At the ML-r2SCAN+rVV10 with HSE06 band edges level, the point defect Br_S in tetragonal Fe2ZnS4 [I-42m, no. 121] (Δμ at the growth limit of lowest defect ΔHf) (remark: further charges may be stable) shows an E_form (EF at midgap) of 0.86 eV.